Estimated by a model fitted to DFT

α-gallium mononitride, As(N)-Na(Ga) pair
functional: ML-estimated hybrid DFT (HSE06)
binding energy of the complex (neutral defects, positive = bound): 1.5 eV

3C-carborundum in F-43m, Au(C)-Be(Si) pair
functional: ML-predicted hybrid DFT (HSE06)
binding energy of the complex (Au(C)⁰ + Be(Si)⁻² -> (Au(C)–Be(Si))⁻², positive = bound): 1.84 eV

m-zirconium(IV) oxide, C(Zr)-H(i) pair
functional: ML-predicted hybrid DFT (HSE06)
binding energy of the complex (C(Zr)⁻² + H(i)⁻¹ -> (C(Zr)–H(i))⁻³, positive = bound): 1.88 eV

HfO2 in Pca21, P on O's site next to Se on O's site
functional: ML-predicted hybrid DFT (HSE06)
binding energy of the complex (P(O)⁺¹ + Se(O)⁰ -> (P(O)–Se(O))⁺¹, positive = bound): 1.26 eV

diamond cubic Si in Fd-3m, interstitial F next to interstitial vanadium (V, which isn't a vacancy)
functional: ML-estimated hybrid DFT (HSE06)
binding energy of the complex (neutral defects, positive = bound): 1.82 eV

alpha-quartz silicon(IV) oxide in P3221, As(Si)-Si(i) pair
functional: ML-predicted hybrid DFT (HSE06)
binding energy of the complex (neutral defects, positive = bound): 3.59 eV

beta-gallium sesquioxide, Ca(Ga)-Cl(i) pair
functional: estimated hybrid DFT (HSE06)
binding energy of the complex (Fermi level in the middle of the gap, positive = bound): 0.87 eV